Machine-learning estimates, not calculations

Crystal & Space group & Case & Functional & Remark & Result \\
\hline
Ge & - & monovacancy next to substitutional vanadium & ML-predicted HSE06 & shallow levels aren't counted & transition level above valence band (-2/-3) 0.48 eV \\
Si & - & interstitial vanadium next to substitutional N & ML-HSE06 & - & binding energy (positive if they attract) (between neutral defects) 2.32 eV \\
m-ZrO$_2$ & - & (H$_{\mathrm{i}}$–C$_{\mathrm{Zr}}$) defect complex & estimated HSE06 & - & binding energy (positive if they attract) (C_Zr(+1) + H_i(+1) → C_Zr–H_i(+2)) 0.98 eV \\
wurtzite ZnO & P63mc & Sb on Zn's site next to interstitial Zn & surrogate HSE06 & shallow levels aren't counted & transition level below conduction band (+4/+3) 1.69 eV \\
HfO$_2$ & Pca2$_1$ & (Ti$_{\mathrm{Hf}}$–S$_{\mathrm{O}}$) defect complex & estimated HSE06 & shallow levels aren't counted & transition level above valence band (+6/+4) 0.93 eV \\
4H-SiC & P6$_3$mc & vanadium substituting for Si next to Ag substituting for C & ML-HSE06 & shallow levels aren't counted & transition level above valence band (+1/0) 0.82 eV \\
cubic Sc2O3 & Ia-3 & Mo on Sc's site next to P on O's site & ML-HSE06 & - & binding energy (positive if they attract) (Mo_Sc(+1) + P_O(0) → Mo_Sc–P_O(+1)) 1.68 eV \\
alpha-quartz SiO$_2$ & P3$_2$21 & (Se$_{\mathrm{O}}$–Ge$_{\mathrm{Si}}$) defect complex & ML-HSE06 & shallow levels aren't counted & transition level below conduction band (0/-1) 0.99 eV \\
alpha-CaF$_2$ & - & (Nb$_{\mathrm{Ca}}$–Ga$_{\mathrm{Ca}}$) defect complex & surrogate HSE06 & - & binding energy (positive if they attract) (between neutral defects) 1.39 eV \\
HfZrO4 & Pc & P on Zr's site next to Sc on Zr's site, an ordered alloy & ML-predicted HSE06 & - & binding energy (positive if they attract) (between neutral defects) 4.22 eV \\
ZnSe & F-43m & Pd migration by the interstitial mechanism, zinc-blende, charge +2 & ML-estimated r2SCAN & - & migration barrier 0.53 eV \\
θ-Al$_2$O$_3$ & C2/m & (Cu$_{\mathrm{i}}$–Lu$_{\mathrm{Al}}$) defect complex & ML-predicted HSE06 & - & binding energy (positive if they attract) (Fermi level at the valence band's top) -0.07 eV \\
Si2N2O & Cmc21 & S on N's site next to interstitial O & ML-predicted HSE06 & - & binding energy (positive if they attract) (between neutral defects) 4.02 eV \\
GaN & - & (Li$_{\mathrm{Ga}}$–Hf$_{\mathrm{Ga}}$) defect complex & surrogate HSE06 & shallow levels aren't counted & transition level above valence band (+1/0) 0.13 eV \\
zinc blende ZnS & - & interstitial Pd (Pd$_{\mathrm{i}}$) diffusion, neutral charge state & estimated r2SCAN & - & migration barrier 0.56 eV \\
AlN & - & (H$_{\mathrm{i}}$–In$_{\mathrm{Al}}$) defect complex & ML-estimated HSE06 & - & binding energy (positive if they attract) (In_Al(0) + H_i(-1) → In_Al–H_i(-1)) 0.19 eV \\
InGaZnO4 & P2/m & B on In's site next to interstitial Na, an ordered alloy & ML-HSE06 & - & binding energy (positive if they attract) (B_In(+1) + Na_i(+1) → B_In–Na_i(+2)) 0.29 eV \\
rutile GeO2 & P42/mnm & Be on Ge's site next to F on O's site & ML-HSE06 & shallow levels aren't counted & transition level above valence band (+1/0) 0.5 eV \\
cubic diamond (C) & - & (H$_{\mathrm{i}}$–Au$_{\mathrm{C}}$) defect complex & ML-predicted HSE06 & - & binding energy (positive if they attract) (between neutral defects) 3.17 eV \\
β-Ga2O3 & C2/m & Ca on Ga's site next to a vacancy of Ga & ML-estimated HSE06 & shallow levels aren't counted & transition level above valence band (-1/-2) 2.1 eV \\
rhombohedral AlLaO$_3$ & R$\bar{3}$c & (O$_{\mathrm{i}}$–Cd$_{\mathrm{Al}}$) defect complex & ML-predicted HSE06 & - & binding energy (positive if they attract) (Cd_Al(+1) + O_i(+2) → Cd_Al–O_i(+3)) 0.29 eV \\
zinc-blende InP & F-43m & Ga on P's site next to interstitial H & ML-estimated HSE06 & shallow levels aren't counted & transition level above valence band (0/-1) 0.76 eV \\
MgO & - & (Te$_{\mathrm{O}}$–Sr$_{\mathrm{Mg}}$) defect complex & ML-estimated HSE06 & shallow levels aren't counted & transition level above valence band (+1/0) 1.73 eV \\
molybdenite (MoS$_2$) & P6$_3$/mmc & (P$_{\mathrm{S}}$–Li$_{\mathrm{Mo}}$) defect complex & estimated HSE06 & shallow levels aren't counted & transition level above valence band (0/-1) 0.38 eV \\